Properties predicted by machine learning for real and hypothetical materials (not first-principles results):

According to ML-DD-RSH-CAM, substitutional Se on the P site in Sr3P4 (Fdd2, #43) (remark: further charges may be stable) has a charge-state transition level (+/0) referenced to the VBM of 0.65 eV.
At the ML-HSE level, substitutional vanadium on the Sn site in La2SnS5 (Pbam, #55) (remark: further charges may be stable) shows a charge-state transition level (+/0) referenced to the VBM of 0.01 eV.
According to ML-DD-RSH-CAM, a F monovacancy in CaInF5 (C2/c, #15) (remark: further charges may be stable) has a charge-state transition level (+/0) referenced to the VBM of 8.57 eV.
According to ML-r²SCAN+rVV10 with HSE06 band edges, substitutional La on the Ag site in AgCuZnSnTe4 (I-4, #82) (remark: further charges may be stable) has a charge-state transition level (+/0) referenced to the VBM of 0.37 eV.
According to ML-r²SCAN with HSE06 band edges, Mg on Na's site in Na2Si(IO3)6 (P3) (remark: further charges may be stable) has a charge-state transition level (+/0) referenced to the VBM of 2.98 eV.
At the ML-r²SCAN with HSE06 band edges level, Zr on Sc's site in Ba2ScTaO6 (Fm-3m) (remark: further charges may be stable) shows a charge-state transition level (+/0) referenced to the VBM of 4.59 eV.
At the ML-r²SCAN with HSE06 band edges level, substitutional vanadium on the Be site in BeS (P6_3mc, #186) (remark: further charges may be stable) shows a charge-state transition level (+/0) referenced to the VBM of 2.09 eV.
According to ML-r²SCAN+rVV10 with HSE06 band edges, substitutional Te on the I site in BiI3 (R-3, #148) (remark: further charges may be stable) has a charge-state transition level (+/0) referenced to the VBM of 0.79 eV.